Machine-learning estimates, not calculations

## trigonal Pr2O2S(0001) on hexagonal WSe2(0001)
ML-predicted r²SCAN+rVV10 results
work of separation: 0.4 J/m2

## body-centered tetragonal In(001) on monoclinic Sc2Si2O7(110)
ML-predicted r²SCAN+rVV10 results
remark: this method failed a lab check: work of separation
work of separation: 0.4 J/m2

## P63mc ZnO(10-10) on P4mm BaTiO3(100)
ML-predicted r²SCAN+rVV10 results
work of separation: 1.5 J/m2

## L12 Ni3Si(111) on palmierite-type Sr3V2O8(0001)
ML-predicted r²SCAN+rVV10 results
remark: this method failed a lab check: work of separation
work of separation: 0.6 J/m2

## P-3m1 Ta2C(10-10) on P-3m1 HfSe2(0001)
ML-predicted r²SCAN+rVV10 results
remark: this method failed a lab check: work of separation
work of separation: 1.8 J/m2

## P4/mmm TiAl(001) on Fm-3m Cs2PtCl6(100)
ML-predicted r²SCAN+rVV10 results
remark: this method failed a lab check: work of separation
work of separation: 0.6 J/m2

## cubic Ge(111) on hexagonal CaAgP(0001)
ML-predicted r²SCAN+rVV10 results
work of separation: 1.2 J/m2

## cubic Cu3Au(111) on cubic Li3Sb(111)
ML-predicted r²SCAN+rVV10 results
remark: this method failed a lab check: work of separation
work of separation: 1.3 J/m2

## cubic TmAu(111) on cubic Fe(100)
ML-predicted r²SCAN+rVV10 results
work of separation: 2.8 J/m2

## Ru(0001) on MoN(10−11) (δ-MoN structure)
ML-predicted r²SCAN+rVV10 results
remark: this method has passed no lab check, and failed one on pairs that react
work of separation: 4 J/m2

## hexagonal TaS2(0001) on orthorhombic Ag3Sn(100)
ML-predicted r²SCAN+rVV10 results
work of separation: 1 J/m2

## tetragonal Hf2Si(001) on hexagonal WC(10-10)
ML-predicted r²SCAN+rVV10 results
work of separation: 5.5 J/m2

## trigonal NiTe2(0001) on hexagonal AlB2(0001)
ML-predicted r²SCAN+rVV10 results
work of separation: 1 J/m2

## P3121 IrGe4(10-10) on C2/c BiVO4(11-1)
ML-predicted r²SCAN+rVV10 results
remark: this method failed a lab check: work of separation
work of separation: 0.9 J/m2

## cubic Fe(100) on tetragonal Ti4O5(001)
ML-predicted r²SCAN+rVV10 results
work of separation: 3.2 J/m2

## Pm-3m VTc(100) on P63mc MoN(10-11)
ML-predicted r²SCAN+rVV10 results
work of separation: 5.1 J/m2

## cubic ScSe(100) on marcasite-type CuSe2(001)
ML-predicted r²SCAN+rVV10 results
work of separation: 2.2 J/m2

## cubic RhSi(110) on cubic YPo(100)
ML-predicted r²SCAN+rVV10 results
work of separation: 2.1 J/m2

## Hf(0001) on Ti-ended Ti5Si3(10−11) (Mn5Si3 structure)
ML-predicted r²SCAN+rVV10 results
remark: this method has passed no lab check, and failed one on pairs that react
work of separation: 3.7 J/m2

## orthorhombic VB(111) on hexagonal Co(0001)
ML-predicted r²SCAN+rVV10 results
work of separation: 5 J/m2

## orthorhombic Rh2O3(010) on rhombohedral BiAlO3(11-20)
ML-predicted r²SCAN+rVV10 results
work of separation: 3 J/m2

## rhombohedral NdAlO3(11-20) on tetragonal Ba3SiO5(001)
ML-predicted r²SCAN+rVV10 results
work of separation: 1.1 J/m2

## tetragonal Ta5Si3(110) on β-Mg2V2O7(001)
ML-predicted r²SCAN+rVV10 results
remark: this method failed a lab check: work of separation
work of separation: 2.1 J/m2

## Fm-3m MgO(100) on Cmc21 Ag2GeS3(110)
ML-predicted r²SCAN+rVV10 results
work of separation: 0.6 J/m2

## cubic InAs(110) on zinc-blende AlSb(110)
ML-predicted r²SCAN+rVV10 results
work of separation: 1.5 J/m2

## monoclinic Pt3Si(110) on bcc Cr(100)
ML-predicted r²SCAN+rVV10 results
work of separation: 4.1 J/m2

## trigonal Ti2O(10-10) on orthorhombic Co2Si(001)
ML-predicted r²SCAN+rVV10 results
work of separation: 4.9 J/m2

## tetragonal Zr2Si(001) on fcc Al(100)
ML-predicted r²SCAN+rVV10 results
work of separation: 3.5 J/m2

## L12 HfIr3(110) on cubic C(100)
ML-predicted r²SCAN+rVV10 results
remark: this method failed a lab check: work of separation
work of separation: 5 J/m2

## I-42d AgGaTe2(103) on F-43m GaN(110)
ML-predicted r²SCAN+rVV10 results
work of separation: 0.8 J/m2

## orthorhombic YGe3(010) on fcc Pt(100)
ML-predicted r²SCAN+rVV10 results
work of separation: 4.8 J/m2

## Pnma ZrGe(010) on Fm-3m Fe3Si(111)
ML-predicted r²SCAN+rVV10 results
work of separation: 3.6 J/m2